Surrogate-model predictions

With surrogate HSE06, we obtain for the Al_Hf-Sr_Hf pair in monoclinic HfO2 a stabilization energy of the pair in Al_Hf(-1) + Sr_Hf(-2) → Al_Hf–Sr_Hf(-3) of 0.22 eV.